Output of a DFT surrogate for real and hypothetical materials (not calculations).

When (Al2O3)0.476(SiO2)0.413(K2O)0.111 glass is calculated with ML-r²SCAN with HSE06's shift (remark: a learned potential made the glass; this method failed a lab check), the refractive index at a wavelength of 633 nm is 1.55.

We ran ML-r2SCAN on a neutral Mg vacancy defect (Vac_Mg) in monoclinic Mg3SrRh2O9 (space group C2/c) (Mg-rich) and found that its formation energy before geometry optimization is 8 eV.

We ran ML-r2SCAN on SrFe5 (space group F-43m) and found that its magnetisation μ0M is 1.65 T.

When cubic ErCo20B12 (space group Fm-3m) is calculated with ML-r2SCAN (remark: 4f moments left out), the magnetisation μ0M is 0.55 T.

When Y3P2S (space group P-3m1) is calculated with ML-r2SCAN, the ρ × λ (worst axis) is 28 ×10⁻¹⁶ Ω m².

When triclinic MgH15C19S3N15 (space group P-1) is calculated with ML-r²SCAN+rVV10, the ΔE to next CB is 0.1 eV.

When Mg on Lu's site in LuTaO4 (space group C2/c) (in the growth that favours it most) is calculated with ML-r²SCAN with HSE06 band edges (remark: further charges may be stable), the E_form at the VBM (q = -1) is 3.3 eV.

When tetragonal Co2FeGaC (space group P4/mmm) is calculated with ML-r2SCAN, the square root of the mean-square Fermi velocity is 2.6 ×10⁵ m/s.

We ran ML-r2SCAN on orthorhombic RbO3 (space group Imm2) and found that its hydrostatic pressure coefficient of the energy gap is -26 meV/GPa.

We ran ML-r2SCAN on rhombohedral ordered ZrTe0.5S0.5 (space group R3m) and found that its imaginary part of the dielectric constant due to interband transitions at 0.75 eV is 40.

When tetragonal CeCo2Ge2 (space group P4/nmm) is calculated with ML-r2SCAN, the spin polarization P at the Fermi energy is -7 %.

When Ba2YAg5S6 (space group C2/c) is calculated with ML-r2SCAN, the volume is 23 Å³ per atom.

We ran ML-r²SCAN+rVV10 on monoclinic SrZn5Se6 (space group C2/m) and found that its 33 component of the elastic stiffness tensor in Voigt notation is 86 GPa.

When cubic Ca4La8SnGe3 (space group F-43m) is calculated with ML-r2SCAN, the SOC-corrected cohesive energy is 3.9 eV/atom.

We ran ML-r2SCAN on CuAl5S8 (space group F-43m) (at 300 K) and found that its wave-like tunneling share of κL in percent is 6.

When triclinic Na2Cu(SO4)2 (space group P-1) is calculated with ML-r²SCAN+U+rVV10, the D_calc is 3.0 g cm⁻³.

When monoclinic Zr4SbAsPC (space group P2) is calculated with ML-r2SCAN, the imaginary permittivity ε″ at 633 nm is 18.

We ran ML-r2SCAN on Lu4U2Co2Pd2N5 (space group Amm2) and found that its resistivity × MFP along the best axis is 27 ×10⁻¹⁶ Ω m².

When orthorhombic SnTa6Mo5 (space group Cmmm) is calculated with ML-r2SCAN, the maximum local magnetic moment is 0.21 μ_B.

We ran ML-r2SCAN on rhombohedral AuMn2S (space group R-3m) and found that its density of states at the Fermi energy is 0.38 per eV per atom.

We ran ML-r2SCAN on tetragonal Sr2Li3GaGe4 (space group P-4m2) and found that its imaginary part of the dielectric constant due to interband transitions at 5 eV is 6.9.

When tetragonal CrGa24Si4Mo3 (space group P4/mmm) is calculated with ML-r2SCAN (remark: probably metallic, and in good metals electrons carry most of the heat), the minimum lattice thermal conductivity is 1.0 W m⁻¹ K⁻¹.

We ran ML-r2SCAN on monoclinic Ba2GeZn2 (space group C2/m) and found that its resistivity × MFP along the best axis is 32 ×10⁻¹⁶ Ω m².

When cubic Zn3Bi4O6F6 (space group I-43m) is calculated with ML-r²SCAN+U, the Poisson ratio is 0.32.